Estimated by a model fitted to DFT

cubic Mo$_{3}$Ge(100) covered by orthorhombic CoB(001) by ML-predicted r2SCAN+rVV10 → ideal work of separation (W$_{sep}$) 4.92 J/m2